Values estimated by a neural network for materials that may not exist.

ML-r²SCAN with HSE06's shift predicts that non-crystalline Si–Mg–Ba–O (29.3 at.% Si, 3.9 at.% Mg, 2.1 at.% Ba and 64.7 at.% O) (remark: a learned potential made the glass; this method failed a lab check) has a predicted E$_{Tauc}$ of 6.8 eV.